Values estimated by a neural network for real and hypothetical materials (not simulated directly).

formula	method	remark	electron injection barrier [eV]
interface between Sm0.8Zr0.2O1.6 and 4H-SiC	ML-r²SCAN with hybrid band edges	a learned potential made the glass; this method failed a lab check; 4f levels left out	-0.09
interface between Ca2Sm2O5 and germanium	ML-r²SCAN with hybrid band edges, after melting in r²SCAN	this method failed a lab check; 4f levels left out	2.27
interface between Y0.6Si0.4O1.7 and molybdenum disulfide monolayer	ML-r²SCAN with hybrid band edges	a learned potential made the glass; this method failed a lab check	3.17
amorphous Ti0.7Al0.3O1.85 on InGaAs2	ML-r²SCAN with hybrid band edges	a learned potential made the glass; this method failed a lab check	1.68
interface between thulium oxide and AlGaAs2	ML-r²SCAN with hybrid band edges	a learned potential made the glass; this method failed a lab check; 4f levels left out	1.11
interface between titanium disulfide and SiGe	ML-r²SCAN with hybrid band edges	a learned potential made the glass; this method failed a lab check	0.70
interface between Ta0.9Ge0.1O2.45 and silicon	ML-r²SCAN with hybrid band edges	a learned potential made the glass; this method failed a lab check	0.68
amorphous Al0.9Ge0.1N1.03 on 4H-SiC	ML-r²SCAN with hybrid band edges	a learned potential made the glass; this method failed a lab check	0.21
interface between Zr0.8Mg0.2O1.8 and gallium phosphide	ML-r²SCAN with hybrid band edges	a learned potential made the glass; this method failed a lab check	1.11
interface between MgS0.61N0.26 and 4H-SiC	ML-r²SCAN with hybrid band edges	a learned potential made the glass; this method failed a lab check	-0.33
interface between Al0.7Si0.3O1.2N0.3 and 4H-SiC	ML-r²SCAN with hybrid band edges	a learned potential made the glass; this method failed a lab check	1.25
interface between PNbO4 and gallium nitride	ML-r²SCAN with hybrid band edges	a learned potential made the glass; this method failed a lab check	1.49
amorphous Pr0.8Hf0.2O1.6 on monolayer MoS2	ML-r²SCAN with hybrid band edges	a learned potential made the glass; this method failed a lab check; 4f levels left out	3.55
interface between Sn0.7La0.3O1.85 and InGaAs2	ML-r²SCAN with hybrid band edges	a learned potential made the glass; this method failed a lab check	0.45
interface between BeGeO3 and gallium nitride	ML-r²SCAN with hybrid band edges	a learned potential made the glass; this method failed a lab check	1.71
amorphous Sc0.5V0.5O1.22N0.52 on GaN	ML-r²SCAN with hybrid band edges	a learned potential made the glass; this method failed a lab check	0.48
interface between Zr0.9Ta0.1O2.05 and 4H-SiC	ML-r²SCAN with hybrid band edges	a learned potential made the glass; this method failed a lab check	0.30
interface between magnesium selenide and tungsten diselenide monolayer	ML-r²SCAN with hybrid band edges	a learned potential made the glass; this method failed a lab check	1.28
interface between Si0.9Dy0.1O1.95 and gallium nitride	ML-r²SCAN with hybrid band edges	a learned potential made the glass; this method failed a lab check; 4f levels left out	3.78
amorphous Be0.8B0.2O1.1 on 3C-SiC	ML-r²SCAN with hybrid band edges	a learned potential made the glass; this method failed a lab check	3.92
interface between Al0.7Zr0.3O1.65 and InGaAs2	ML-r²SCAN with hybrid band edges	a learned potential made the glass; this method failed a lab check	2.97
interface between Ta0.7La0.3O2.2 and 4H-SiC	ML-r²SCAN with hybrid band edges	a learned potential made the glass; this method failed a lab check	0.39
amorphous Ti0.9Be0.1O1.9 on GaN	ML-r²SCAN with hybrid band edges	a learned potential made the glass; this method failed a lab check	0.61
interface between Hf0.9Zr0.1O1.71N0.19 and gallium nitride	ML-r²SCAN with hybrid band edges	a learned potential made the glass; this method failed a lab check	1.52